Estimated by a model fitted to DFT

Task: estimate the surrogate r²SCAN+rVV10 result for corundum-type alumina(11−20) covered by cobalt aluminide (110) (remark: this method failed a lab check: a work of adhesion's change between two substrates).
Answer: interface separation energy 1.77 J/m²

Task: estimate the surrogate r²SCAN+rVV10 result for Pb-terminated lead titanate (100) covered by zirconium(0001) (remark: this method failed a lab check: a work of adhesion's change between two substrates).
Answer: interface separation energy 1.93 J/m²

Task: estimate the surrogate r²SCAN+rVV10 result for Pmmn RuB2(110) on I-42d ZnSiAs2(110) (remark: this method failed a lab check: work of separation).
Answer: work of separation per unit area 2.06 J/m²

Task: estimate the surrogate r²SCAN+rVV10 result for R-3c AlF3(10-14) on R-3m KYS2(10-14).
Answer: work of separation per unit area 0.63 J/m²

Task: estimate the surrogate r²SCAN+rVV10 result for neodymium oxybromide (001) covered by Sr2Ru3O10(10-1) (remark: this method failed a lab check: work of separation).
Answer: work of separation per unit area 0.68 J/m²

Task: estimate the surrogate r²SCAN+rVV10 result for ScAlN2(110) [wurtzite (10-10)] covered by Mo3Ga(110) (remark: this method failed a lab check: work of separation).
Answer: work of separation per unit area 2.89 J/m²

Q: What does surrogate r²SCAN+rVV10 give for Sr2Ru3O10(100) covered by Pd5B2(100)?
A: The work of separation per unit area is 1.43 J/m².

Q: What does surrogate r²SCAN+rVV10 give for Pt3Si(11-1) covered by ditantalum nitride (10-10)?
A: The work of separation per unit area is 4.08 J/m².

Task: estimate the surrogate r²SCAN+rVV10 result for dysprosium dihydride (111) covered by Co2MnGe(111).
Answer: work of separation per unit area 2.6 J/m²

Task: estimate the surrogate r²SCAN+rVV10 result for copper aluminum diselenide (101) covered by tantalum diboride (10-11) (remark: this method failed a lab check: work of separation).
Answer: work of separation per unit area 1.04 J/m²

Q: What does surrogate r²SCAN+rVV10 give for NiMnSb(110) covered by vanadium nitride (100)?
A: The work of separation per unit area is 1.92 J/m².

Task: estimate the surrogate r²SCAN+rVV10 result for P63/mmc Re(10-10) on I4/mmm BaO2(001) (remark: this method failed a lab check: work of separation).
Answer: work of separation per unit area 3.52 J/m²

Q: What does surrogate r²SCAN+rVV10 give for titanium monoselenide (10-10) covered by Co2FeAl(111)?
A: The work of separation per unit area is 3 J/m².

Task: estimate the surrogate r²SCAN+rVV10 result for silicon ditelluride (10-10) covered by PtAl(111).
Answer: work of separation per unit area 2.03 J/m²

Task: estimate the surrogate r²SCAN+rVV10 result for zirconium nitride (100) covered by NbPd3(101).
Answer: work of separation per unit area 3.18 J/m²

Task: estimate the surrogate r²SCAN+rVV10 result for NdCuS2(001) covered by ruthenium aluminide (111) (remark: this method failed a lab check: work of separation).
Answer: work of separation per unit area 2.49 J/m²